CdP2(110) with a Ca3WO6(001) overlayer by ML-r2SCAN+rVV10 with HSE06 band edges → valence band discontinuity ΔEv (positive if higher in Ca3WO6) -2.73 eV
C14H6Ag2N2NiO10 in P-1, #2 by ML-r2SCAN+rVV10 → bulk elastic modulus 33.2 GPa
La2Si2O7 in P-1, #2, vacant O site (VO) by ML-r2SCAN with HSE06 band edges (remark: further charges may be stable) → (+/0) donor level above the valence band 3.37 eV
LaCo2Al9 in I41/amd by ML-r2SCAN → bulk elastic modulus 108 GPa
interface of Al0.3125Ga0.6875As with Al0.0625Ga0.9375As0.9375P0.0625, (001) orientation, at the in-plane lattice constant of GaP by ML-HSE06 with spin–orbit coupling (remark: this method failed a lab check) → conduction band discontinuity ΔEc (positive if higher in Al0.0625Ga0.9375As0.9375P0.0625) 0.04 eV
interface of GaAs0.875P0.125 with AlAs0.4375P0.5625, (001) orientation, at the in-plane lattice constant of Al0.625Ga0.375As by ML-HSE06 with spin–orbit coupling (remark: this method failed a lab check) → valence band discontinuity ΔEv (positive if higher in GaAs0.875P0.125) 0.72 eV
Hf4Cr4Si7(100) surface in I4/mmm, #139 by an ML model of the study of adsorption in HSE06+D4 (starting from r2SCAN's structures) → ΔE_N* (HSE06+D4) -2.66 eV
film of largely disordered W3Ba on Al2O3, interfacial oxygen 4.5 nm⁻² by ML-r2SCAN (remark: a learned potential made the glass) → unrelaxed work of adhesion 2.13 J/m²